{"compound": "Ba3Sr3FeBiB6O18", "space_group": "Pmma, No. 51", "method": "ML-r2SCAN+U shifted to the HSE06 gap", "zero-frequency electronic refractive index": 1.82}
{"compound": "KRhO2", "space_group": "P63/mmc, No. 194", "method": "ML-r2SCAN shifted to the HSE06 gap", "zero-frequency electronic refractive index": 2.28}